Estimates from a network trained on simulations for real and hypothetical materials:

ML-r2SCAN+rVV10 and r2SCAN run on RbKZn2Sb2 [#164] finished: max. polar LO freq. = 221 1/cm
ML-PBEsol+U run on Ag5Co2F12 [C2/m] finished: max. polar LO freq. = 566 1/cm
ML-DFT (r2SCAN) run on YCo3O6 [#62] finished: max. polar LO freq. = 737 1/cm
ML-r2SCAN and r2SCAN+rVV10 run on C4H6FNa3Zn [#122] finished: max. polar LO freq. = 3172 1/cm
ML-DFT (r2SCAN) run on K2GeSiS4 [#31] finished: max. polar LO freq. = 573 1/cm
ML-r2SCAN and r2SCAN+rVV10 run on Zn5Te4S [R3m] finished: max. polar LO freq. = 296 1/cm
ML-PBEsol+U run on K4Na2Ti2PbCl18 [#119] finished: max. polar LO freq. = 369 1/cm
ML-r2SCAN and r2SCAN+rVV10 run on Hf2Nb2As17H17S35 [#2] finished: max. polar LO freq. = 2374 1/cm
ML-r2SCAN+U and HSE06 run on Mn2GeO4 [Pnma] finished: max. polar LO freq. = 822 1/cm
ML-DFT (r2SCAN) run on In2GeS [#122] finished: max. polar LO freq. = 279 1/cm
ML-DFT (r2SCAN) run on TeHoBr [#14] finished: max. polar LO freq. = 195 1/cm
ML-r2SCAN+rVV10 and HSE06 run on CuSn(NH3)2(OH)6 [#2] finished: max. polar LO freq. = 3622 1/cm
ML-r2SCAN and r2SCAN+rVV10 run on InAsSe3 [#160] finished: max. polar LO freq. = 238 1/cm
ML-r2SCAN and r2SCAN+rVV10 run on Be3InHgBS7 [#3] finished: max. polar LO freq. = 743 1/cm
ML-DFT (r2SCAN) run on Sr2Cu2RaO2Te2 [#139] finished: max. polar LO freq. = 425 1/cm
ML-r2SCAN+rVV10 and r2SCAN run on Rb4In2Se5 [Fdd2] finished: max. polar LO freq. = 244 1/cm
ML-DFT (r2SCAN) run on Sr3MgMnO6 [#167] finished: max. polar LO freq. = 645 1/cm
ML-DFT (r2SCAN) run on RhSbSe [#198] finished: max. polar LO freq. = 255 1/cm
ML-DFT (r2SCAN) run on Sr2Sn7O16 [R-3] finished: max. polar LO freq. = 716 1/cm
ML-r2SCAN and HSE06 run on PrBi7In8O24 [#1] finished: max. polar LO freq. = 657 1/cm
ML-r2SCAN+rVV10 and HSE06 run on AlCrO4F [#85] finished: max. polar LO freq. = 1098 1/cm
ML-r2SCAN and r2SCAN+rVV10 run on AlSiS3 [#162] finished: max. polar LO freq. = 589 1/cm
ML-r2SCAN+U and HSE06 run on AgNiF5 [#15] finished: max. polar LO freq. = 633 1/cm
ML-r2SCAN+U and HSE06 run on PbVO(PO4) [#15] finished: max. polar LO freq. = 1094 1/cm